Surrogate-model predictions

Task: estimate the surrogate HSE06 result for Ag on the Zr sublattice next to the Cu interstitial in ZrSiO4 [I41/amd].
Answer: binding energy, neutral complex from neutral partners 8.36 eV

Q: What does ML-estimated HSE06 give for the Cl_C-Co_i pair in 3C-SiC [F-43m]?
A: The binding energy associated with Cl_C(+1) + Co_i(+1) + e⁻ → Cl_C–Co_i(+1) is 0.14 eV.

Task: estimate the ML-estimated r2SCAN result for the interstitial Si atom in charge state +2 in Ga2O3 [C2/m] (β-phase).
Answer: long-range migration barrier 1.01 eV

Q: What does estimated HSE06 give for the 1NN complex of the N interstitial with substitutional Al on the Si site in alpha-quartz SiO2 [P3221] (remark: shallow levels aren't counted)?
A: The position of the 0/-1 level above the VBM is 4.2 eV.

Task: estimate the estimated HSE06 result for the Hf_W-Ti_W complex in 2H-WSe2 [P63/mmc].
Answer: binding energy with pair and constituents neutral 0.2 eV

Q: What does estimated r2SCAN give for Ta-site Li with an adjacent Ta vacancy in bcc Ta?
A: The rate-limiting migration barrier is 0.83 eV.

Task: estimate the estimated r²SCAN result for vanadium migration by the interstitial mechanism in MoS2 [P63/mmc] (bulk 2H, charge +2).
Answer: migration barrier 1.39 eV

Task: estimate the surrogate HSE06 result for Ge on C's site next to interstitial Ni in cubic diamond (C) (remark: shallow levels aren't counted).
Answer: transition level above valence band (+1/0) 2.13 eV